Neither calculated nor measured, every value below is a machine-learned model's estimate of what the named method would find. Some random noise has been added.

At the estimated r2SCAN level, the relaxed film-substrate work of separation for Y2SiO5(001) (X2 oxyorthosilicate structure) coated with Ni(001), with F at 10.4 atoms per nm² at the boundary (remark: not checked against measurements) is about 1.05 J/m².
Using estimated r2SCAN+rVV10, we find that the separation energy per unit area (after relaxation, impurity kept on the side that minimizes the energy) for the Mo(110)/TaN(001) (rock salt structure) interface with Cl at an areal density of 10.4 nm^-2 (remark: this method has passed no lab check, and failed one on pairs that react) is about 1.2 J/m2.
Note that the estimated r2SCAN+rVV10 interfacial work of separation for a layer of Cd(0001) on a substrate of SiC(110) (zinc blende structure) with Mn at 0.40 monolayer coverage sandwiched between them (remark: this method failed its lab check) is about 2.01 J/m2.
What does estimated r2SCAN give for the impurity-modified work of separation of Ir(111) on baddeleyite-type HfO2(111) with Ti impurities at 8.2e14 cm⁻² between them (remark: not checked against measurements)? 2.0 J/m2.
